# Approximate values from a learned model for real and hypothetical materials

- amorphous B0.6Y0.4O1.5 on GaN: ML-r2SCAN with hybrid band edges (remark: a learned potential made the glass; this method failed a lab check) conduction-edge offset (barrier for electrons) 3.0 eV